Estimated by a model fitted to DFT

Formula  Symmetry  System  Functional  Remark  Result
monoclinic HfO2  P21/c  Lu on Hf's site next to interstitial vanadium (V, which isn't a vacancy)  ML-HSE  shallow levels aren't counted  trap depth E_c − E_t (+2/+1) 3.01 eV
cubic carbon  Fd3̄m  defect pair of Cl at a substitutional site and Ge at a substitutional site  ML-predicted HSE  shallow levels aren't counted  trap depth E_c − E_t (+1/0) 1.9 eV
4H-SiC  P63mc  Ge on Si's site next to Zn on C's site  estimated HSE  shallow levels aren't counted  trap depth E_c − E_t (0/-1) 1.9 eV
corundum (alumina)  -  defect pair of Al-site Mg and O-site Te  ML-predicted HSE  shallow levels aren't counted  trap depth E_c − E_t (+1/0) 5.9 eV
wurtzite GaN  P63mc  vacancy of N next to interstitial F  ML-HSE  shallow levels aren't counted  trap depth E_c − E_t (+2/0) 2.01 eV
anatase titanium dioxide  I4₁/amd  defect pair of the Li interstitial and the vanadium interstitial  ML-HSE  shallow levels aren't counted  trap depth E_c − E_t (+3/+2) 0.65 eV
rhombohedral perovskite lanthanum aluminate  -  defect pair of Al-site Mg and Al-site Sn  ML-predicted HSE  shallow levels aren't counted  trap depth E_c − E_t (+2/+1) 5.22 eV
diamond cubic Si  Fd-3m  Be on Si's site next to Pd on Si's site  ML-estimated HSE  shallow levels aren't counted  trap depth E_c − E_t (-1/-2) 0.05 eV
hexagonal lanthanum oxide  -  defect pair of La-site Al and the Co interstitial  ML-predicted HSE  shallow levels aren't counted  trap depth E_c − E_t (+2/+1) 2.78 eV
beta-silicon nitride  -  defect pair of Si-site Ca and Si-site Ge  ML-estimated HSE  shallow levels aren't counted  trap depth E_c − E_t (0/-1) 4.45 eV
tetragonal hafnium silicate  I4₁/amd  defect pair of Si-site Ga and Hf-site Mg  ML-HSE  shallow levels aren't counted  trap depth E_c − E_t (-2/-3) 5.33 eV
α-quartz germanium dioxide  -  defect pair of Ge-site Ba and Ge-site Mo  estimated HSE  shallow levels aren't counted  trap depth E_c − E_t (0/-1) 1.72 eV
alpha-quartz SiO2  P3221  As on O's site next to P on Si's site  ML-HSE  shallow levels aren't counted  trap depth E_c − E_t (+2/+1) 6.4 eV
aluminum nitride  -  defect pair of N-site P and N-site S  estimated HSE  shallow levels aren't counted  trap depth E_c − E_t (+1/0) 0.38 eV
β-Ga2O3  C2/m  Y on Ga's site next to a vacancy of Ga  ML-HSE  shallow levels aren't counted  trap depth E_c − E_t (-1/-2) 2.13 eV
sinoite (disilicon dinitride oxide)  -  defect pair of O-site C and the Cu interstitial  ML-predicted HSE  shallow levels aren't counted  trap depth E_c − E_t (-1/-3) 0.34 eV
antiferrodistortive strontium titanate  -  defect pair of Ti-site K and Sr-site Mg  estimated HSE  shallow levels aren't counted  trap depth E_c − E_t (-1/-3) 1.81 eV
m-zirconia  -  defect pair of Zr-site Cd and O-site N  ML-HSE  shallow levels aren't counted  trap depth E_c − E_t (+2/+1) 3.22 eV